Surrogate-model predictions

We ran surrogate HSE06 on the (Na<sub>i</sub> + Lu<sub>Hf</sub>) complex in baddeleyite-type hafnium(IV) oxide and found that its binding energy (positive if they attract) (Lu_Hf(-1) + Na_i(0) → Lu_Hf–Na_i(-1)) is 0.19 eV.